compound, space group, functional, result
Na3MgMn19O28, "C2/m, #12", ML-r2SCAN+U, plasma energy 1.22 eV
LaPdAuSn, "R3m, #160", ML-DFT (r2SCAN), plasma energy 4.65 eV
ZnGa3Al2, "P-1, #2", ML-DFT (r2SCAN), plasma energy 9.63 eV
Zn2Ag5PtAu7Se2, "I23, #197", ML-DFT (r2SCAN), plasma energy 3.39 eV
La6Y8In3AgGe2, "P4/mbm, #127", ML-DFT (r2SCAN), plasma energy 1.69 eV
Ca2Zn3Cu3Ag4, "Fmm2, #42", ML-DFT (r2SCAN), plasma energy 5.62 eV
Ca2CoGe2, "C2/m, #12", ML-DFT (r2SCAN), plasma energy 1.69 eV
Nb2Ni3Cu2, "C2/m, #12", ML-DFT (r2SCAN), plasma energy 3.38 eV
La6Al8Zn9Si4Sn2Pt, P-4m2, ML-DFT (r2SCAN), plasma energy 3.27 eV
Y3Sn3In2, "Pmmm, #47", ML-DFT (r2SCAN), plasma energy 5.37 eV
RhSc2Pt, "Pnma, #62", ML-DFT (r2SCAN), plasma energy 2.95 eV
Mg2Sr3Rh2, "C2/m, #12", ML-DFT (r2SCAN), plasma energy 3.08 eV
Sr6Mg6In2GaAu2, "I4/mmm, #139", ML-DFT (r2SCAN), plasma energy 2.86 eV
NbAuRe2, "Fm-3m, #225", ML-DFT (r2SCAN), plasma energy ħω_p (r2SCAN) 5.33 eV
Y3In2Al2, "C2/m, #12", "ML-r2SCAN, from the Fermi surface", mean plasma frequency 3.08 eV
LaY2Ir2PtMg3, "Amm2, #38", ML-DFT (r2SCAN), plasma energy 2.99 eV
MoPd6Cu, P4/mmm, ML-DFT (r2SCAN), plasma energy 3.33 eV
Ba5Si2N2, "P4/mmm, #123", ML-r2SCAN+rVV10, plasma energy 1.61 eV
Ca2Pt3AgIn4, P-4m2, ML-DFT (r2SCAN), plasma energy 4.80 eV
Ti2AlNiRu2W, "R3m, #160", ML-DFT (r2SCAN), plasma energy 2.70 eV
ScV6Sn6, "P6/mmm, #191", ML-DFT (r2SCAN), plasma energy 2.03 eV
Hf5Co3Si15Pb9O4, "P6_3/mcm, #193", ML-DFT (r2SCAN), plasma energy 2.39 eV
CaGa3Si, "I4mm, #107", ML-DFT (r2SCAN), plasma energy 5.61 eV
Sc11Mg13, "Fdd2, #43", ML-DFT (r2SCAN), plasma energy 2.23 eV